Surrogate-model predictions

Task: estimate the ML-estimated HSE06 result for Y on the B site next to interstitial Mn in h-BN.
Answer: binding energy, neutral complex from neutral partners 1.46 eV

Task: estimate the estimated r2SCAN result for the +2 state of Ge atom at an interstitial site in Y3Al5O12 [Ia-3d] (garnet).
Answer: energy barrier for diffusion (excluding formation) 0.99 eV

Task: estimate the ML-estimated HSE06 result for interstitial Fe in the +3 charge state in TiO2 (rutile).
Answer: hopping barrier for long-range diffusion 1.36 eV

Task: estimate the ML-estimated hybrid DFT (HSE06) result for a C-on-O substitution adjacent to vanadium at an interstitial site in β-gallium sesquioxide.
Answer: complex binding energy (EF at the CBM, energy released on pairing) 1.66 eV

Q: What does estimated r2SCAN give for the +2 state of Si in interstitial configuration in HfO2 [P21/c] (monoclinic)?
A: The activation energy for migration is 2.59 eV.

Q: What does estimated HSE06 give for C at an interstitial site and a single B atom replacing Zr side by side in m-ZrO2?
A: The binding energy (positive if they attract) (B_Zr(-1) + C_i(+1) → B_Zr–C_i(0)) is 2.7 eV.

Task: estimate the estimated HSE06 result for Ga at a site normally held by Si and Be substituting for Si side by side in hafnon, HfSiO4 (remark: shallow levels aren't counted).
Answer: transition level for +2/+1 relative to the VBM 0.07 eV

Q: What does ML-HSE06 give for one Sc atom in place of a host Si atom paired with C occupying one N site at nearest-neighbour distance in β-Si3N4 (remark: shallow levels aren't counted)?
A: The ε(+1/0) measured down from the conduction band edge is 5.34 eV.

Q: What does ML-r2SCAN give for Ta(i)^+3 in BeO [P63mc] (wurtzite)?
A: The migration barrier is 1.95 eV.

Q: What does surrogate HSE06 give for a tin atom occupying a carbon site beside substitutional chlorine on the carbon sublattice in C [Fd-3m]?
A: The energy gain upon Cl_C(+1) + Sn_C(0) → Cl_C–Sn_C(+1) is 0.87 eV.

Task: estimate the ML-predicted r2SCAN result for C interstitial, q = -2 in GeO2 [P42/mnm] (rutile).
Answer: rate-limiting migration barrier 1.75 eV

Task: estimate the ML-predicted HSE06 result for fluorine replacing an oxygen atom next to a nickel interstitial in cubic Y2O3 [Ia-3].
Answer: binding energy for E_F pinned at mid-gap -0.15 eV